Estimates, from a fitted model

For each compound: ML-estimated band-gap energy [eV]; ML-estimated melting point T_m [kelvins]; ML-estimated formation enthalpy [eV/atom]; ML-estimated atomic volume [Å³]; ML-estimated thermal conductivity k [W/(m K)]
cesium sodium telluride (Cs3NaTe13) is 0.80 717 -0.44 40.1 0.448
SbN is 1.38 1033 0.20 16.86 12.1
BeSiSb2 is 1.17 1202 -0.01 24.0 37.7
Tl2GeAs2O6 is 3.16 855 -1.35 17.05 1.22
Y2AlSbO7 is 5.26 2149 -3.19 11.59 2.45
La4Ge3Se6O6 is 2.46 1381 -2.26 20.6 1.53
BSb0.8As0.2 is 1.51 1515 0.10 16.80 127
rubidium copper sulfide (Rb0.2Cu1.6S) is 1.26 1185 -0.41 17.07 0.80
Ir0.2Te0.8O2 is 2.26 1036 -1.05 13.99 2.37
Rb0.6NdCs0.4HgSe3 (Cmcm) is 2.33 1232 -1.38 30.8 0.56
Ga2Ag2SeO3 is 1.94 1340 -1.21 15.41 1.17
rubidium scandium copper telluride (Rb2ScCu3Te4) is 1.24 1233 -0.82 27.9 0.95
Li2BaGe3Se8 is 2.22 953 -0.88 26.1 0.73
KTa2.4Nb0.6Te2O12 is 3.78 1426 -2.35 15.02 1.52
zinc iron fluoride (Zn0.99Fe0.01F2) is 7.81 1216 -2.65 11.54 6.7
ZnSb2F12 is 6.18 598 -2.40 13.62 1.93
Cu2KSiS3 is 2.96 1104 -0.82 20.2 0.99
aluminum gallium arsenide (Al0.53Ga0.47As) is 2.05 1537 -0.52 22.6 17.5
barium hafnium sulfide (Ba6Hf5S16) is 1.70 1921 -2.11 25.2 1.21
Sn0.28Te0.36Pb0.64Se0.72 is 0.20 1100 -0.44 29.8 0.80
potassium iron selenide (K2Fe3Se4) is 0.85 1186 -0.79 24.3 1.92
Y3BTeO9 is 4.32 1886 -3.05 12.14 2.17
cesium lithium iodide (Cs0.4Li0.6I) is 5.71 768 -1.58 37.0 0.56
CsTb1.9Gd0.1Ag3Te5 (Cmcm) is 1.26 1267 -1.01 31.2 0.487